Estimates, from a fitted model

For each compound: ML-estimated band gap [electron volts]; ML-estimated shear modulus [GPa]; ML-estimated melting temperature [K]
rubidium silver chloride RbAgCl2, 4.1, 8.0, 710
K2ZnSn3Se8, 2.0, 10.5, 890
La2Ga0.33SbSe0.5S4.5, 1.8, 25.5, 1400
AgBO2, 3.0, 18.6, 1000
Nb3CsSe2O12, 3.5, 31.9, 1200
InClO, 4.1, 22.0, 1400
erbium scandium iodide Er0.94Sc0.06I3, 3.3, 8.5, 1100
LiGa3CoSe6, 2.1, 21.2, 1200
Cs3SrTlB2S6, 2.9, 9.0, 1000
RbTa3Mo2O12, 1.9, 65, 1800
lithium iron oxide Li0.17Fe0.83O, 1.0, 53, 1600
potassium strontium antimonide KSrSb, 1.2, 14.9, 1300
NbN2O, 1.8, 87, 1500
ScCo0.25Cu0.75Ba0.03O2, 3.1, 54, 1800
RuSi0.7Ge0.3, 0.24, 96, 1900
Ge0.6Sn0.4O2, 4.1, 108, 1700
potassium tantalum niobium sulfide K6Ta2.61Nb1.39S22, 1.9, 10.8, 950
potassium sodium magnesium selenide K1.8Na0.2Mg3Se4, 3.5, 14.9, 1400
Ge0.52Sn0.48S2, 3.1, 13.1, 1000
CuInSe1.9Te0.1, 1.0, 21.7, 1200
zinc vanadium iron oxide Zn2VFeO6, 2.0, 45.0, 1400
P-1 Y3PrO7, 4.4, 70, 2400
cesium sodium bismuth iodide Cs2NaBiI6, 1.8, 7.1, 820
EuAl2Se4, 2.8, 21.1, 1500